# Approximate values from a learned model for real and hypothetical materials

At the ML-DFT-r2SCAN level, Li2PuP2 (space group P-3m1) (at 300 K) shows a κ-weighted median phonon relaxation time of 30.8 ps.

At the ML-r2SCAN+rVV10 level, SrGa2Te4 (space group Cccm) (at 300 K) shows a κ-weighted median phonon relaxation time of 16.1 ps.

At the ML-r2SCAN+U level, monoclinic NiGeO3 (space group No. 15) (at 300 K) shows a κ-weighted median phonon relaxation time of 17.6 ps.

According to ML-r2SCAN+rVV10, monoclinic LaIn2GaS6 (space group No. 15) (at 300 K) has a κ-weighted median phonon relaxation time of 11.4 ps.

According to ML-DFT-r2SCAN, hexagonal K3P6N11 (space group No. 176) (at 300 K) has a κ-weighted median phonon relaxation time of 6.2 ps.

At the ML-r2SCAN+rVV10 level, cubic Ca3AsBr3 (space group No. 221) (at 300 K) shows a κ-weighted median phonon relaxation time of 4.10 ps.

At the ML-DFT-r2SCAN level, PbHf3O4F6 (space group Fm-3m) (at 300 K) shows a κ-weighted median phonon relaxation time of 3.59 ps.

According to ML-r2SCAN+U, trigonal MnGaFeF6 (space group No. 163) (at 300 K) has a κ-weighted median phonon relaxation time of 3.44 ps.

At the ML-DFT-r2SCAN level, MgBe2(BO3)2 (space group Fddd) (at 300 K) shows a κ-weighted median phonon relaxation time of 6.7 ps.

According to ML-r2SCAN+rVV10, SrLaCuSe3 (space group Pnma) (at 300 K) has a κ-weighted median phonon relaxation time of 8.2 ps.

According to ML-DFT-r2SCAN, tetragonal Fr2RbHg2F7 (space group No. 139) (at 300 K) has a κ-weighted median phonon relaxation time of 2.40 ps.

According to ML-DFT-r2SCAN, monoclinic Ag2BaPtO4 (space group No. 10) (at 300 K) has a κ-weighted median phonon relaxation time of 4.9 ps.

At the ML-DFT-r2SCAN level, tetragonal ordered In1.5Ga0.5Te2Se (space group No. 109) (at 300 K) shows a κ-weighted median phonon relaxation time of 21.6 ps.

At the ML-r2SCAN+rVV10 level, orthorhombic InBrCl2 (space group No. 70) (at 300 K) shows a κ-weighted median phonon relaxation time of 12.4 ps.

At the ML-DFT-r2SCAN level, trigonal Nd3Ga3Al2SnO14 (space group No. 150) (at 300 K) shows a κ-weighted median phonon relaxation time of 1.00 ps.

According to ML-DFT-r2SCAN, orthorhombic CuPtRhO4 (space group No. 74) (at 300 K) has a κ-weighted median phonon relaxation time of 24.2 ps.

According to ML-DFT-r2SCAN, MgCdS2 (space group C2/m) (at 300 K) has a κ-weighted median phonon relaxation time of 4.6 ps.

According to ML-DFT-r2SCAN, monoclinic Cd2Ge3O8 (space group No. 12) (at 300 K) has a κ-weighted median phonon relaxation time of 16.8 ps.

According to ML-DFT-r2SCAN, tetragonal PdSiMoO6 (space group No. 102) (at 300 K) has a κ-weighted median phonon relaxation time of 12.3 ps.

At the ML-DFT-r2SCAN level, Ba2GeO3F2 (space group Pnma) (at 300 K) shows a κ-weighted median phonon relaxation time of 7.5 ps.

According to ML-DFT-r2SCAN, tetragonal Na5La4Si4O16F (space group No. 82) (at 300 K) has a κ-weighted median phonon relaxation time of 2.76 ps.

According to ML-r2SCAN+U, monoclinic CoTi2SbO8 (space group No. 12) (at 300 K) has a κ-weighted median phonon relaxation time of 5.3 ps.

According to ML-DFT-r2SCAN, monoclinic CsLi2PbIO7 (space group No. 4) (at 300 K) has a κ-weighted median phonon relaxation time of 10.0 ps.

According to ML-r2SCAN+U, trigonal SrCdVF6 (space group No. 163) (at 300 K) has a κ-weighted median phonon relaxation time of 8.9 ps.

According to ML-DFT-r2SCAN, tetragonal copper cadmium tin sulfide (Cu2CdSnS4) (space group No. 121) (at 300 K) has a κ-weighted median phonon relaxation time of 60 ps.

At the ML-DFT-r2SCAN level, hexagonal Ca3(GaO3)As (space group No. 194) (at 300 K) shows a κ-weighted median phonon relaxation time of 6.5 ps.

At the ML-DFT-r2SCAN level, hexagonal La2OSeF2 (space group No. 176) (at 300 K) shows a κ-weighted median phonon relaxation time of 10.3 ps.

At the ML-DFT-r2SCAN level, K12Sr2Te7Se (space group Cmcm) (at 300 K) shows a κ-weighted median phonon relaxation time of 9.5 ps.

At the ML-r2SCAN+rVV10 level, NaBi3Se5 (space group C2/m) (at 300 K) shows a κ-weighted median phonon relaxation time of 7.5 ps.

At the ML-DFT-r2SCAN level, rhombohedral SrSc2TiO6 (space group No. 146) (at 300 K) shows a κ-weighted median phonon relaxation time of 9.4 ps.

At the ML-DFT-r2SCAN level, cubic Sr2Sn5Pb5S6O6 (space group No. 198) (at 300 K) shows a κ-weighted median phonon relaxation time of 9.5 ps.

According to ML-DFT-r2SCAN, Ra2OsH6 (space group Fm-3m) (at 300 K) has a κ-weighted median phonon relaxation time of 28.3 ps.